Estimates for ideal, clean interfaces

## Rh(111) on PbF2(111) (fluorite structure)
estimated r²SCAN+rVV10 results
remark: this method failed a lab check: a work of adhesion's change between two substrates
ideal work of separation: 0.92 J m-2